Properties predicted by machine learning for materials that may not exist (not simulated directly)

[ML-r2SCAN+SOC] monoclinic LaMg2O6Ta (P21, monoclinic): valence-band spin-splitting constant = 0.1054 eV Å
[ML-r2SCAN+SOC] triclinic ClH15O5Se15 (P-1, triclinic): valence-band spin-splitting constant = 0.0000 eV Å
[ML-r2SCAN+SOC] tetragonal HfRb2Se2Te (P-4m2, tetragonal): valence-band spin-splitting constant = 0.0933 eV Å
[ML-r2SCAN+SOC] BaAsO2 (C2/m): valence-band spin-splitting constant = 0.0000 eV Å